At the ML-r2SCAN with HSE06's shift level, amorphous P21.9La6.9B2.5O68.8 (remark: a learned potential made the glass; this method failed a lab check) shows a predicted Tauc gap of 6.96 eV.
According to ML-r2SCAN+rVV10 with HSE06 band edges, P63/mmc Ti2AlN(0001) on R-3m RbHoS2(0001) (remark: this method failed a lab check; 4f levels left out) has an electron barrier of 3.00 eV.
According to ML-r²SCAN, SrGa in Pm-3m has a resistivity at 300 K of 35.1 μΩ cm.
According to ML-HSE06, Tb(MnH3ON)2(HMnO2)3 in P-1 (remark: 4f levels left out) has a predicted band gap of 3.00 eV.